Estimates from a network trained on simulations for possibly hypothetical materials (not simulated directly):

[ML-r2SCAN] crystalline Y3TaN4/a-HfO2, with 2 interfacial O atoms per nm² (remark: a learned potential made the glass; this method failed a lab check): metal gate effective work function = 3.6 eV
[ML-r2SCAN] Hf3Si/a-HfO2, with 2 interfacial O atoms per nm² (remark: a learned potential made the glass; this method failed a lab check): metal gate effective work function = 3.6 eV
[ML-r2SCAN] crystalline NiSc/a-Al2O3 (remark: a learned potential made the glass; this method failed a lab check): metal gate effective work function = 3.4 eV
[ML-r2SCAN] Bi3Co/a-HfO2, with 2 interfacial O atoms per nm² (remark: a learned potential made the glass; this method failed a lab check): metal gate effective work function = 4.7 eV
[ML-r2SCAN] largely disordered Zr3Ni/a-ZrO2 (remark: a learned potential made the glass; this method failed a lab check): metal gate effective work function = 3.6 eV
[ML-r2SCAN] NbZr/a-HfSiO4 (remark: a learned potential made the glass; this method failed a lab check): metal gate effective work function = 4.0 eV
[ML-r2SCAN] crystalline NbRe/a-Al2O3 (remark: a learned potential made the glass; this method failed a lab check): metal gate effective work function = 4.2 eV
[ML-r2SCAN] Cr3Ca/a-Al2O3 (remark: a learned potential made the glass; this method failed a lab check): metal gate effective work function = 3.3 eV
[ML-r2SCAN] crystalline Nb3Ti/a-HfSiO4, with 7 interfacial O atoms per nm² (remark: a learned potential made the glass; this method failed a lab check): metal gate effective work function = 4.2 eV
[ML-r2SCAN] crystalline VWN2/a-HfO2 (remark: a learned potential made the glass; this method failed a lab check): metal gate effective work function = 3.9 eV
[ML-r2SCAN] Au3Al/a-ZrO2, with 4.5 interfacial O atoms per nm² (remark: a learned potential made the glass; this method failed a lab check): metal gate effective work function = 4.8 eV
[ML-r2SCAN] crystalline TaAlN2/a-Al2O3 (remark: a learned potential made the glass; this method failed a lab check): metal gate effective work function = 4.0 eV
[ML-r2SCAN] crystalline Y3Ni/a-Al2O3 (remark: a learned potential made the glass; this method failed a lab check): metal gate effective work function = 3.3 eV
[ML-r2SCAN] ZrPt on amorphous HfSiO4 (remark: a learned potential made the glass; this method failed a lab check): metal gate effective work function = 4.0 eV
[ML-r2SCAN] HfAl on amorphous HfSiO4 (remark: a learned potential made the glass; this method failed a lab check): metal gate effective work function = 4.0 eV
[ML-r2SCAN] BiCo/a-Al2O3 (remark: a learned potential made the glass; this method failed a lab check): metal gate effective work function = 4.4 eV